ML estimates for materials that may not exist.

Compound & Theory & Remark & Result \\
\hline
interface of β-AlGaO3 with β-Al0.75In0.5Ga0.75O3 (substrate: β-Al0.75Ga1.25O3(001)) & an ML model of a dielectric-dependent hybrid + SOC & this method failed a lab check & hole barrier from β-AlGaO3 into β-Al0.75In0.5Ga0.75O3 -0.34 eV \\
interface of PbTiO3 with Ca0.5Pb0.5Zr0.5Hf0.5O3 (substrate: SrSn0.5Ti0.5O3(001)) & an ML model of a dielectric-dependent hybrid + SOC & this method failed a lab check & hole barrier from PbTiO3 into Ca0.5Pb0.5Zr0.5Hf0.5O3 -0.03 eV \\
interface of β-AlxIn1−xGaO3 (x = 0.5) with β-AlxIn1−xGaO3 (x = 0.75) (substrate: β-AlGaO3(010)) & an ML model of a dielectric-dependent hybrid + SOC & this method failed a lab check & hole barrier from β-Al0.5In0.5GaO3 into β-Al0.75In0.25GaO3 0.23 eV \\
β-Al0.75Ga1.25O3/β-Al0.5In0.25Ga1.25O3 on β-In2O3(−201) & an ML model of a dielectric-dependent hybrid + SOC & this method failed a lab check & hole barrier from β-Al0.75Ga1.25O3 into β-Al0.5In0.25Ga1.25O3 -0.11 eV \\
interface of KTaxSb1−xO3 (x = 0.5) with LaAlxSc1−xO3 (x = 0.25) (substrate: BaSnO3(001)) & an ML model of a dielectric-dependent hybrid + SOC & this method failed a lab check & hole barrier from KTa0.5Sb0.5O3 into LaAl0.25Sc0.75O3 -0.25 eV \\
interface of β-(AlxGa1−x)2O3 (x = 0.375) with β-AlxIn1−xGaO3 (x = 0.75) (substrate: β-Al0.5Ga1.5O3(010)) & an ML model of a dielectric-dependent hybrid + SOC & this method failed a lab check & hole barrier from β-Al0.75Ga1.25O3 into β-Al0.75In0.25GaO3 -0.01 eV \\
interface of KNbO3 with BiAlxY1−xO3 (x = 0.25) (substrate: SrZrO3(001)) & an ML model of a dielectric-dependent hybrid + SOC & this method failed a lab check & hole barrier from KNbO3 into BiAl0.25Y0.75O3 -0.50 eV \\
Ba0.5Sr0.5TiO3/Ba0.5Ca0.5TiO3 on LaScO3(001) & an ML model of a dielectric-dependent hybrid + SOC & this method failed a lab check & hole barrier from Ba0.5Sr0.5TiO3 into Ba0.5Ca0.5TiO3 0.11 eV \\
interface of AgNbxSb1−xO3 (x = 0.75) with SrTiO3 (substrate: Ba0.5Pb0.5TiO3(001)) & an ML model of a dielectric-dependent hybrid + SOC & this method failed a lab check & hole barrier from AgNb0.75Sb0.25O3 into SrTiO3 0.22 eV \\
YAl0.25In0.75O3/K0.5Ag0.5Ta0.5Nb0.5O3 on La0.5Bi0.5In0.5Y0.5O3(001) & an ML model of a dielectric-dependent hybrid + SOC & this method failed a lab check & hole barrier from YAl0.25In0.75O3 into K0.5Ag0.5Ta0.5Nb0.5O3 -0.32 eV \\
BaGeO3/Sr0.5Pb0.5HfO3 on SrTiO3(001) & an ML model of a dielectric-dependent hybrid + SOC & this method failed a lab check & hole barrier from BaGeO3 into Sr0.5Pb0.5HfO3 -0.79 eV \\
interface of SrHfO3 with Ba0.5Sr0.5Sn0.5Ti0.5O3 (substrate: KTaO3(001)) & an ML model of a dielectric-dependent hybrid + SOC & this method failed a lab check & hole barrier from SrHfO3 into Ba0.5Sr0.5Sn0.5Ti0.5O3 -0.17 eV \\